inverse perovskite Ba₃GeO (space group Pnma), O vacancy defect (Vac(O)) / ML-DD-RSH-CAM (remark: further charges may be stable) / (1+/0) thermodynamic transition level above the valence band edge: 0.4 eV
glassy Se₀.₈₇Sc₀.₀₇Zn₀.₀₆ / ML-r2SCAN+rVV10 (remark: a learned potential made the glass) / modulus of elasticity: 16 GPa
Sr2Ca2GaRhF14 (space group Pm), at 300 K / ML-DFT-r2SCAN / lattice thermal conductivity κ_pure of isotopically pure material: 1.1 W m-1 K-1
LaAs2 (space group P21/c), C on As's site / ML-DD-RSH-CAM (remark: further charges may be stable) / (0/1-) thermodynamic transition level above the valence band edge: 0.2 eV
amorphous Ga57B24Sr19 oxynitride with 11% N / ML-DFT-r2SCAN (remark: a learned potential made the glass) / dielectric constant κ (static): 10
VWMnCo₉ (space group R3m) / ML-DFT-r2SCAN / plasma frequency ωp: 2.9 eV
CuHg₂AlTe₄ (space group I4̄2m) / ML-DFT-r2SCAN / ε∞ (r2SCAN): 11
monolayer SnO on Cu3Au(111) / ML-r2SCAN+rVV10 / unrelaxed work of separation W_sep: 1.2 J m⁻²